Calculated results with some random noise added

We ran approximate HSE06 on Ga on Ti's site in rutile TiO2 (remark: sensitive to the host's soft mode) and found that its E(0/-1) − E_VBM is 0.51 eV.
When carbon substituting for nitrogen in β-Si3N4 is calculated with approximate HSE06, the (0/-1) level measured from the valence band maximum is 1.93 eV.
We ran approximate HSE06 on the 1NN complex of one Cu atom in an interstitial position with the Ga_Si substitutional defect in α-quartz SiO2 (remark: the host may rearrange around Ga_Si–Cu_i(-2)) and found that its transition level above valence band (0/-2) is 7.01 eV.
We ran approximate HSE06 on Mg on C's site next to interstitial H in diamond (C) and found that its binding energy (positive if they attract) (between neutral defects) is 3.63 eV.
We ran approximate HSE06 on Sn occupying one Hf site in the first coordination shell of the W-on-Hf substitution in m-HfO2 and found that its defect-pair binding energy for Sn_Hf(0) + W_Hf(0) → Sn_Hf–W_Hf(0) is 0.1 eV.
We ran approximate HSE06 on C on Al's site next to Hf on Al's site in α-Al2O3 in R-3c and found that its binding energy of the pair in charge state +2 is 1.13 eV.
When one Li atom in an interstitial position immediately neighbouring As on the N sublattice in wurtzite GaN is calculated with approximate HSE06, the thermodynamic charge transition level (+2/+1) from the valence band is -0.03 eV.
When Nb on Zr's site next to interstitial F in baddeleyite (ZrO2) is calculated with approximate HSE06 (remark: Nb_Zr–F_i can rearrange into a lower defect; F_i can rearrange into a lower defect), the fixed-charge binding energy for Nb_Zr(0) + F_i(-1) → Nb_Zr–F_i(-1) is -0.14 eV.
We ran approximate HSE06 on sulfur in place of one arsenic atom beside substitutional copper on the gallium sublattice in zinc-blende GaAs and found that its reaction energy gain for Cu_Ga(-2) + S_As(+1) → Cu_Ga–S_As(-1) is 0.27 eV.
We ran approximate HSE06 on a complex of substitutional Si on the Hf site and Ta at a site normally held by Hf at nearest-neighbour separation in HfZrO4 in Pc (an ordered alloy) (remark: some electrons of Si_Hf–Ta_Hf(-2) may be the host's own) and found that its ε(-1/-2) − E_V is 5.17 eV.
When a missing oxygen atom in hafnon (HfSiO4) is calculated with approximate HSE06, the (+2/0) level measured from the valence band maximum is 3.53 eV.
When O on the N site beside O on the N site in bulk hexagonal BN is calculated with approximate HSE06, the binding energy (positive if they attract) (O_N(0) + O_N(+1) → O_N–O_N(+1)) is 0.72 eV.